These calculated values have been blurred a little, so none is exact.

The value we adopt for the approximate HSE06 hybrid DFT segregation energy (from the interior of Ge) of Cu as an interstitial at the interface of Ge on Si(111) (1.95×10¹⁴ per cm²) (remark: another sort of site lies lower) is about -0.38 eV.
System: the Se-for-As or Se-for-P substitution at the heterointerface of In0.5Ga0.5P on (001)-oriented GaAs (1.56×10¹⁴/cm²); functional: approximate HSE06 hybrid DFT; energy relative to the main interface site (in place of P, in the interior of In0.5Ga0.5P): about 0.02 eV.
Note on the junction between InAlAs (25% In) and In0.0625Al0.9375As0.4375Sb0.5625, (110) orientation, at the in-plane lattice constant of InP: hole barrier from the first layer into the second with approximate HSE06 + SOC is about -0.3 eV.
For C(O)–Al(Zr) in monoclinic HZO (HfZrO4) (Pc, no. 7, chemically ordered alloy), approximate r2SCAN meta-GGA gives the lowest energy found relative to the nearest pair (charge -3, 4.43 Å apart) as about -0.06 eV.
With approximate HSE06 + SOC, the hole barrier from the first layer into the second for the junction between AlGaAs (75% Al) and GaAsP (25% P), (001) orientation, at the in-plane lattice constant of GaAs is -0.51 eV.
We report the approximate r²SCAN+rVV10 with HSE06 band edges electron barrier for an α-Ti3AlC2 (0001)/tetragonal ZrO2 (001) stack (remark: this method failed a lab check: a barrier's change between two metals on one substrate) as about 0.4 eV.
If approximate HSE06 hybrid DFT is used for Cu as an interstitial at the interface of Si0.5Ge0.5 on Ge(001) (1.55×10¹⁴ per cm²) (remark: another sort of site lies lower; the alloy is an ordered stand-in), the resulting energy relative to the main interface site (as an interstitial, in the interior of Ge) is 0.2 eV.
The short answer is that the approximate r²SCAN+rVV10 with HSE06 band edges conduction offset (film less substrate) for the orthorhombic K2S3 (100)/rhombohedral CdCl2 (0001) heterojunction is about 0.72 eV.
For PdH on a GaN (0001) substrate (remark: this method failed its lab check), the hole barrier at the approximate r²SCAN with HSE06 band edges level of theory is 1.43 eV.
We report the approximate r2SCAN meta-GGA unrelaxed work of separation for a-HfO2 with a largely disordered Re3Y metal gate, with 2 O/nm² at the interface (remark: a learned potential made the glass) as 3.77 J/m².
Checked the approximate HSE06 + SOC hole barrier from the first layer into the second for the junction between Al0.125Ga0.875As0.6875P0.3125 and GaAs, (001) orientation, at the in-plane lattice constant of GaAs and got -0.21 eV.
